Estimates, from a fitted model

For each compound: ML-estimated bulk modulus K [GPa]; ML-estimated heat of formation [eV/atom]
RbCuAsO4, 40.8, -1.5
Ta<sub>0.7905</sub>V<sub>0.1395</sub>Se<sub>2</sub>, 44.6, -0.8
ZrHg<sub>2</sub>, 98, -0.29
KSr<sub>2</sub>, 8.4, 0.01
Cs<sub>6</sub>Gd<sub>3</sub>Sb<sub>5</sub>, 16.6, -0.8
GePt<sub>3</sub>O<sub>6</sub>, 248, -0.9
LiSrAsC2O6, 48.6, -2.0
HfNbSb<sub>4</sub>, 99, -0.48
Ho<sub>0.2</sub>Ce<sub>0.8</sub>Te<sub>1.85</sub> (No. 129), 58, -1.5
GdAu<sub>4</sub>Si<sub>2</sub>, 125, -0.46
SrPd<sub>2</sub>Si<sub>1.5</sub>Ge<sub>0.5</sub>, 96, -0.75
TiNbCoC, 211, -0.57
Rb<sub>3</sub>FeF<sub>6</sub>, 36.1, -2.9
Nb<sub>0.8</sub>Ti<sub>0.2</sub>N (No. 225), 292, -1.3
In<sub>0.704</sub>Pd<sub>0.794</sub>Al<sub>0.0151</sub>Au<sub>0.4869</sub>, 128, -0.50
CuFe<sub>0.95</sub>Ba<sub>0.05</sub>O<sub>2</sub> (No. 166), 147, -1.4